Machine-learning estimates for real and hypothetical materials (not simulated directly):

ML-r2SCAN+rVV10 gives Zr0.84La0.1Mg0.06O1.89 glass (remark: a learned potential made the glass) a Young's modulus (Y) of 131 GPa.

ML-r2SCAN+rVV10 predicts that amorphous Ti54Co46 oxide (remark: a learned potential made the glass) has a Young's modulus (Y) of 117 GPa.

ML-r2SCAN+rVV10 gives H17P83 glass (2.238 g/cc) (remark: a learned potential made the glass) a Young's modulus (Y) of 63 GPa.

ML-r2SCAN+rVV10 predicts that amorphous C52B33N10Si5 at 2.937 g/cm³ (remark: a learned potential made the glass) has a Young's modulus (Y) of 460 GPa.

ML-r2SCAN+rVV10 predicts that amorphous In55Ga32Sn13 oxide (remark: a learned potential made the glass) has a Young's modulus (Y) of 114 GPa.

ML-r2SCAN+rVV10 gives Ge12Pb17Te71 glass (remark: a learned potential made the glass) a Young's modulus (Y) of 21 GPa.

ML-r2SCAN+rVV10 predicts that Al47H7N23Si23 glass (2.179 g/cc) (remark: a learned potential made the glass) has a Young's modulus (Y) of 119 GPa.

ML-r2SCAN+rVV10 gives Bi0.54W0.23Ga0.12Sn0.11O1.9 glass (remark: a learned potential made the glass) a Young's modulus (Y) of 51 GPa.

ML-r2SCAN+rVV10 predicts that amorphous Si58Al42 oxynitride with 20% N (remark: a learned potential made the glass) has a Young's modulus (Y) of 126 GPa.

ML-r2SCAN+rVV10 predicts that Zr0.41Ta0.31Hf0.28O2.155 glass (remark: a learned potential made the glass) has a Young's modulus (Y) of 126 GPa.

ML-r2SCAN predicts that Fe64Ge16Zr20 glass (remark: a learned potential made the glass; the modulus is about 15% above a fully relaxed glass's) has a Young's modulus (Y) of 120 GPa.

ML-r2SCAN+rVV10 gives B0.78Ta0.22O1.72 glass (remark: a learned potential made the glass) a Young's modulus (Y) of 47 GPa.

ML-r2SCAN gives Co89Si3Ti8 glass (remark: a learned potential made the glass; the modulus is about 15% above a fully relaxed glass's) a Young's modulus (Y) of 158 GPa.

ML-r2SCAN+rVV10 predicts that Al0.75B0.25OxNy glass (N/(N+O) = 0.45) (remark: a learned potential made the glass) has a Young's modulus (Y) of 175 GPa.

ML-r2SCAN+rVV10 gives As19In5La61Si15 glass (remark: a learned potential made the glass) a Young's modulus (Y) of 45 GPa.

ML-r2SCAN+rVV10 gives amorphous Ge81Fe13La6 oxide (remark: a learned potential made the glass) a Young's modulus (Y) of 52 GPa.

ML-r2SCAN+rVV10 predicts that amorphous Mo50Y50 oxide (remark: a learned potential made the glass) has a Young's modulus (Y) of 74 GPa.

ML-r2SCAN+rVV10 gives Ge17S16Se39Sn28 glass (remark: a learned potential made the glass) a Young's modulus (Y) of 24 GPa.

ML-r2SCAN+rVV10 predicts that Si0.05B0.65N0.3 glass (2.803 g/cc) (remark: a learned potential made the glass) has a Young's modulus (Y) of 398 GPa.

ML-r2SCAN+rVV10 predicts that Sn0.72Ga0.17Zn0.11O1.805 glass (remark: a learned potential made the glass) has a Young's modulus (Y) of 127 GPa.

ML-r2SCAN gives C6Fe54Ni29Ti11 glass (remark: a learned potential made the glass; the modulus is about 15% above a fully relaxed glass's) a Young's modulus (Y) of 136 GPa.

ML-r2SCAN+rVV10 predicts that B0.78Hf0.22OxNy glass (N/(N+O) = 0.21) (remark: a learned potential made the glass) has a Young's modulus (Y) of 75 GPa.

ML-r2SCAN+rVV10 predicts that Si0.51Al0.36P0.13O1.885 glass (remark: a learned potential made the glass) has a Young's modulus (Y) of 74 GPa.

ML-r2SCAN+rVV10 gives Al0.6Mg0.4OxNy glass (N/(N+O) = 0.49) (remark: a learned potential made the glass) a Young's modulus (Y) of 165 GPa.

ML-r2SCAN+rVV10 gives Zr0.9Sr0.1O1.9 glass (remark: a learned potential made the glass) a Young's modulus (Y) of 127 GPa.

ML-r2SCAN gives B22Co48Fe30 glass (remark: a learned potential made the glass; the modulus is about 15% above a fully relaxed glass's) a Young's modulus (Y) of 184 GPa.

ML-r2SCAN predicts that B27Co23Fe43W7 glass (remark: a learned potential made the glass; the modulus is about 15% above a fully relaxed glass's) has a Young's modulus (Y) of 200 GPa.

ML-r2SCAN+rVV10 predicts that Si0.84La0.16OxNy glass (N/(N+O) = 0.2) (remark: a learned potential made the glass) has a Young's modulus (Y) of 91 GPa.

ML-r2SCAN gives amorphous Ni82B7Si11 (remark: a learned potential made the glass; the modulus is about 15% above a fully relaxed glass's) a Young's modulus (Y) of 125 GPa.

ML-r2SCAN+rVV10 predicts that amorphous Ge46Sb5Hf38Se11 (remark: a learned potential made the glass) has a Young's modulus (Y) of 88 GPa.

ML-r2SCAN+rVV10 gives amorphous Y67Bi33 oxynitride with 20% N (remark: a learned potential made the glass) a Young's modulus (Y) of 79 GPa.

ML-r2SCAN+rVV10 predicts that amorphous La49Ni29Al22 oxynitride with 43% N (remark: a learned potential made the glass) has a Young's modulus (Y) of 88 GPa.